A fitted model's guesses for possibly hypothetical materials

We ran ML-HSE06, on the structure from HSEsol on tetragonal Tl2SBr4 (space group I4/mmm) and found that its ion-clamped dielectric constant from the HSE06 hybrid functional is 4.40.